Surrogate-model predictions

estimated HSE06 predicts that the V_Al defect immediately neighbouring Ta on the Al sublattice in theta-Al2O3 has a neutral complex dissociation energy of 8.41 eV.